Machine-learning estimates, not calculations

Pm-3m TmMg(110) on P63/mmc Ho(10-11) by surrogate r2SCAN+rVV10 -> work of separation W_sep 2.1 J m⁻²
Ce(001) on Si-ended Ti3SiC2(0001) (312 MAX structure) by surrogate r2SCAN+rVV10 (remark: this method has passed no lab check, and failed one on pairs that react) -> work of separation W_sep 3.4 J m⁻²
P6222 NbSi2(10-10) on Imma Ca3GeO(121) by surrogate r2SCAN+rVV10 (remark: this method failed a lab check: work of separation) -> work of separation W_sep 2.1 J m⁻²
interface between Al (001) and Si-terminated V3Si (111) by surrogate r2SCAN+rVV10 (remark: this method has passed no lab check, and failed one on pairs that react) -> work of separation W_sep 3.2 J m⁻²
hexagonal C (0001)/tetragonal Co2B (101) by surrogate r2SCAN+rVV10 -> work of separation W_sep 0.4 J m⁻²
hexagonal BaAg5 (0001)/rhombohedral Sb (0001) by surrogate r2SCAN+rVV10 -> work of separation W_sep 0.9 J m⁻²
face-centered cubic Ni (110)/rhombohedral CaPtF6 (11-20) by surrogate r2SCAN+rVV10 (remark: this method failed a lab check: work of separation) -> work of separation W_sep 1.7 J m⁻²
hexagonal Pd2Si (0001)/trigonal HfSe2 (0001) by surrogate r2SCAN+rVV10 (remark: this method failed a lab check: work of separation) -> work of separation W_sep 1 J m⁻²
tetragonal Nb3B2 (110)/fluorite-type HgF2 (110) by surrogate r2SCAN+rVV10 (remark: this method failed a lab check: work of separation) -> work of separation W_sep 4.9 J m⁻²
L21 Co2FeAl (111)/cubic Mo3Ga (111) by surrogate r2SCAN+rVV10 -> work of separation W_sep 5.6 J m⁻²
cubic Sc3InN (100)/trigonal PtSe2 (0001) by surrogate r2SCAN+rVV10 -> work of separation W_sep 2 J m⁻²
face-centered cubic Ag (111)/tetragonal CoSn2 (101) by surrogate r2SCAN+rVV10 -> work of separation W_sep 1.7 J m⁻²